Learned estimates of DFT results for materials that may not exist

| Formula | Symmetry | Case | Functional | Remark | Result |
|---|---|---|---|---|---|
| a-SiO2/a-HfO2 interface with Ca–Ti oxide interlayer (cation ratio 50:50) | - | - | ML-DFT (r2SCAN) | a learned potential made the glass; this method failed a lab check; the HfO2 is largely crystalline | threshold shift -0.442 V |
| Cr (chromium) | Im-3m, No. 229 | Ti as a dilute alloying solute | ML-DFT (r2SCAN) | - | heat of solution from its element 0.39 eV |
| La2O2Te | I4/mmm | H on Te's site | ML-hybrid DFT (HSE06) | further charges may be stable | transition level above valence band (+1/0) 1.65 eV |
| ZnPd14Y | Pnma, No. 62 | - | ML-DFT (r2SCAN) | - | plasma frequency 3.47 eV |
| ZnTe (110) (F-43m)/MoTe2 (0001) (P63/mmc) stack, lattice match 2 | - | - | ML-r²SCAN+rVV10 with HSE06 band edges | - | valence offset (film less substrate) -0.29 eV |
| Na2SrY2S4O17 | C2/m | - | ML-hybrid DFT (HSE06) | - | predicted band gap 7.47 eV |
| FeCoLi4S4 | Pc, No. 7 | - | ML-DFT (r2SCAN) | - | shear modulus 20.4 GPa |
| Al host with Se solute at T = 750 K | - | - | ML-DFT (r2SCAN) | - | free energy of segregation to grain boundaries -0.88 eV |
| a-Mo-Y-Ti (34 at.% Y and 16 at.% Ti, balance Mo) | - | - | ML-DFT (r2SCAN) | a learned potential made the glass | density 6.64 g/cm³ |
| Ba2Ni4Ge5 | C2/m | - | ML-DFT (r2SCAN) | - | energy of formation -0.42 eV per atom |
| Cs4Be3O9 | C2/m, No. 12 | - | ML-DFT (r2SCAN) | - | shear modulus 15.4 GPa |
| Y (yttrium) | P6/mmm, No. 191 | Sb as a dilute alloying solute | ML-DFT (r2SCAN) | - | heat of solution from its element -2.29 eV |
| In0.1875Ga0.8125As0.25Sb0.75/InAs0.6875P0.0625Sb0.25 on Al0.625Ga0.375P(001) | - | - | ML-HSE06 + spin-orbit coupling | this method failed a lab check | hole barrier from the first layer into the second 0.31 eV |
| MoZr4N4 | I4/m, No. 87 | (001)-oriented surface | ML-RPBE | - | adsorption energy of H by RPBE -0.51 eV |
| AgNaO | P63mc, No. 186 | - | ML-DFT (r2SCAN) | - | energy of formation -0.80 eV per atom |
| Y6SnGe2Se3 | C2/m | - | ML-DFT (r2SCAN) | - | plasma frequency 2.01 eV |
| Hf2TeRh2Se3 | P422, No. 89 | Hf/Te site exchange, charge: 0 | ML-DFT (r2SCAN) | - | energy to exchange two nearby atoms 3.47 eV |
| ScB12 (111) (Fm-3m)/SnO2 (110) (P42/mnm) stack, lattice match 2 | - | - | ML-r²SCAN+rVV10 | this method failed a lab check | work of separation 2.30 J/m² |
| melt-quenched amorphous Te-Sb-Se-Ga (31 at.% Sb, 9 at.% Se and 8 at.% Ga, balance Te) | - | - | ML-DFT (r2SCAN) | a learned potential made the glass | static dielectric constant 37.1 |
| Bi7In3Tl21Te4I28Br15 | C2, No. 5 | - | ML-DFT (r2SCAN) | - | electronic permittivity by r2SCAN 5.93 |
| melt-quenched amorphous hafnium zirconium aluminum yttrium oxide (Hf0.61Zr0.25Al0.1Y0.04O1.93) | - | - | ML-DFT (r2SCAN) | a learned potential made the glass | static dielectric constant 19.5 |
| CrRbP2Se7 | C2, No. 5 | - | ML-r²SCAN and r²SCAN+rVV10 | - | static permittivity 9.9 |
| Nb2Cu3O8 | P-1, No. 2 | - | ML-r²SCAN+U, with HSE06's ε∞ | - | static permittivity 14.5 |
| PbTiO3/Sr0.5Pb0.5TiO3 heterostructure grown on Sr0.5Pb0.5SnO3(001) | - | - | an ML model of a dielectric-dependent hybrid + spin-orbit coupling | this method failed a lab check | electron barrier from the first layer into the second 0.11 eV |